Estimates, from a fitted model

Columns: ML-estimated modulus of rigidity [GPa]; ML-estimated melting point [K]; ML-estimated formation enthalpy [eV/atom]
CuCdIn0.8Bi0.2Se3, 17 1100 -0.54
Ti6AlC4N, 150 2700 -1.07
HfMgN2, 150 2800 -1.69
K1.95Na0.05ReF6, 15 850 -2.74
Cr6AlSiC4 [P63/mmc], 110 1800 -0.20
Zn0.74Fe0.1728Co0.0072Mg0.08Al2O4, 100 2000 -3.06
Ne0.5W0.5, 66 1100 -0.04
Gd2BaAl2S7, 28 1500 -2.01
hexagonal PS2 [P63/mmc], 10 670 -0.31
Na2Hg7, 9 490 -0.22
Ti0.9Se0.1 [P63/mmc], 54 1700 -0.29
tetragonal Ba4SbPO [I4mm], 21 1500 -1.66
Ti3Si0.37Sn0.63C2, 120 2400 -0.87
Ni0.4Co0.6, 80 1700 -0.04
CsF7Ni2Zn, 31 1300 -2.52
ErGeCu, 59 1600 -0.67